{"compound": "LaRhPdSi2", "space_group": "I-4m2", "method": "ML-DFT (r2SCAN)", "rms band velocity at the Fermi level [×10⁵ m/s]": 4.39}
{"compound": "BaPtAs2O8", "space_group": "P-3, trigonal", "method": "ML-DFT (r2SCAN)", "upper limit of the phonon spectrum [cm^-1]": 922}
{"compound": "CaSmRh2Au4", "space_group": "R-3m", "method": "ML-DFT (r2SCAN)", "average elastic wave velocity vm [km s⁻¹]": 1.77}
{"compound": "SrMn2F6", "space_group": "P42/mnm", "method": "ML-r²SCAN+U", "44 component of the elastic stiffness tensor in Voigt notation [GPa]": 20.0}
{"compound": "Ca2Al2GeS7", "space_group": "P-421m", "method": "ML-DFT (r2SCAN)", "predicted lowest direct bandgap [eV]": 3.13}
{"compound": "Y4PPd2S", "space_group": "P2/m, monoclinic", "method": "ML-DFT (r2SCAN)", "N(EF) with SOC [per eV per atom]": 0.544}
{"compound": "Y2LiScSe5", "space_group": "Cmc2_1, orthorhombic", "method": "ML-r²SCAN+rVV10", "n-type DOS effective mass [mₑ]": 0.90}
{"compound": "ordered SiSb0.8As1.2", "space_group": "P4_12_12, tetragonal", "method": "ML-r²SCAN shifted to the HSE06 gap", "real part of the complex refractive index at 589 nm": 4.46}
{"compound": "Al2SeO6", "space_group": "P4_2/mnm, tetragonal", "system": "chlorine in an interstitial position (Cl_i)", "method": "ML-r²SCAN, against HSE06's band edges", "deepest defect energy level (above the VBM or below the CBM, whichever is closer) [eV]": 1.38}
{"compound": "Ni5Ir7", "space_group": "C2/m, monoclinic", "method": "ML-DFT (r2SCAN)", "volume-normalized absorption cross section of a small nanosphere in water (700–1350 nm) [μm²/μm³]": 1.96}
{"compound": "ZnNi3RhAu2", "space_group": "P3, trigonal", "method": "ML-DFT (r2SCAN)", "unscreened intraband plasma energy [eV]": 4.19}
{"compound": "In3Sn2W2", "space_group": "Immm", "method": "ML-r²SCAN+rVV10", "imaginary part of the dielectric function at 633 nm": 25.1}